Every entry in this file is a machine-learned estimate of what the listed functional would return, not a calculated or measured result. Some random noise has been added.

When the Nb_i defect at the Si(001) face beneath a layer of Ba (remark: an idealized interface) is treated with ML-r²SCAN, the segregation energy (negative when the best interface site is more stable than a site inside the semiconductor) is -0.73 eV.
We report the ML-HSE06 binding energy (neutral defects, isolated defects minus complex) for the Ag-Zn pair (Ag_i–Zn_i) in cubic scandium oxide as about -0.1 eV.
Method: ML-HSE06; property: binding energy (cost of moving the two defects far apart, all species neutral); structure: the H adatom and P on the Mo sublattice in adjacent positions in the MoTe₂ monolayer lattice; value: 1.8 eV.
Modelling the Br<sub>Si</sub>–Na<sub>Si</sub> center in diamond cubic silicon (Fd-3m) with ML-HSE06, one finds that the binding energy (positive if they attract) (between neutral defects) is 3.6 eV.
Result for the ruthenium–sulfur complex (Ru_Ge–S_Ge) in diamond-cubic Ge (Fd-3m), ML-HSE06 level, complex binding energy (neutral defects, positive = bound): 1.75 eV.
The value we adopt for the ML-r²SCAN+rVV10 relaxed adhesion energy (work per area to split the interface, minimized over which surface keeps the impurity) of CrB-type NbB(111) covered first with N at 2.9 atoms per nm² and then with Mo(110) (remark: this method has passed no lab check, and failed one on pairs that react) is about 4.5 J/m2.
ML-HSE06 | a defect pair of an interstitial Pd atom and Nb at the Cu position in cuprite (cuprous oxide) | pairing energy (positive = bound) for neutral pair from neutral constituents | about 2.31 eV
Within the ML-HSE06 approximation, the complex binding energy for neutral defects (positive = bound) for interstitial Na next to interstitial vanadium in diamond-cubic Ge (Fd-3m) takes the value 1.43 eV.
At the ML-r²SCAN level, the segregation energy per dopant atom for the Mg (hcp)/Si(110) heterointerface hosting Mg at a site normally held by Si (remark: an idealized interface) is about -1.8 eV.
For the cadmium–vacancy pair in elemental silicon-I, the association energy (neutral pair from neutral constituents, positive = bound) at the ML-HSE06 level of theory is 2.6 eV.
